Sc9Cr3Fe4O23 (P321)
functional: ML-r2SCAN+U and HSE06
largest shear d: 2.04 pC/N

Ca2Mo3O8 (P6_3mc)
functional: ML-r2SCAN+U
largest shear d: 11.4 pC/N

Ti2Be2GaCu5S10 (P1)
functional: ML-r2SCAN+rVV10 and r2SCAN
largest shear d: 3.6 pC/N

Sr3Ga2Si3Sn3S18 (Amm2)
functional: ML-DFT (r2SCAN)
largest shear d: 15.5 pC/N

ScBiV2O8 (I-4m2)
functional: ML-DFT (r2SCAN)
largest shear d: 9.7 pC/N

ScBi2Sb9Te18 (R3)
functional: ML-DFT (r2SCAN)
largest shear d: 27.3 pC/N

CaTiTeO6 (P312)
functional: ML-DFT (r2SCAN)
largest shear d: 3.09 pC/N

MgGa2GeN4 (I-42m)
functional: ML-DFT (r2SCAN)
largest shear d: 3.9 pC/N